ML-r²SCAN+U predicts that K2Mn(SO4)2·6H2O (space group P21/c) has an electron effective mass of 0.5 electron masses.